compound & symmetry & theory & electron effective mass [m_e] \\
\hline
Ba9Sr6Ti2Ga6O28 & C2/c & ML-r²SCAN+U & 2.3 \\
monoclinic Cs$_{2}$SrPa$_{2}$O$_{7}$ & P2$_{1}$/c & ML-r²SCAN & 22 \\